Estimates, from a fitted model

Columns: ML-estimated out-of-plane lattice constant [Angstrom]; ML-estimated ΔH_f [eV/atom]; ML-estimated linear coefficient of thermal expansion [10⁻⁶/K]; ML-estimated characteristic Debye temperature [kelvin]; ML-estimated bulk modulus K [GPa]
F10RbYb3 (P63mc, #186): 9.24 -4.07 16 308 61
EuGa9Rh2 (P6/mmm, #191): 5.60 -0.51 14 274 88
I4/mmm TbOs2Al2: 8.82 -0.50 8 300 152
CaHg3 (P63/mmc, #194): 6.52 -0.43 28 152 44.1
P63/mcm La3MgBi5: 6.13 -0.90 16 159 57
P63/mmc ZrVSiC: 13.31 -0.75 9 564 177
Cu2ZnSn0.23Ge0.77Se4 (I-4, #82): 11.07 -0.46 10 260 65
PSSrTb (R-3m, #166): 24.63 -2.06 12 326 64
Al4Ca5Zn5 (P4nc, #104): 8.65 -0.31 18 344 49.5
Cd2Mn4Sm (I4/mmm, #139): 6.30 -0.11 16 289 73
I41/acd BeH4N2: 11.00 -0.51 21 531 25.9
F6H12InO3P3 (R3c, #161): 11.64 -1.25 29 246 13.3
AlKTe2 (I4/mcm, #140): 6.90 -0.96 28 176 20.2
KSe2Tb (R-3m, #166): 23.28 -2.00 16 236 39.2
P6/mmm DyMn6Si6: 7.95 -0.43 11 634 161
PbSc (P4/mmm, #123): 5.25 -0.55 15 223 64